ML-DFT-r2SCAN predicts that Hf3Se2S4 (C2/m) has an estimated band gap of 1.2 eV.

ML-DFT-PBEsol gives HfWSe (I4/mmm) an estimated band gap of 0.0 eV.

ML-DFT-r2SCAN predicts that NiAuGa4 (No. 123) has an estimated band gap of 0.0 eV.

ML-r2SCAN+U predicts that MnGaNbO6 (No. 102) has an estimated band gap of 1.4 eV.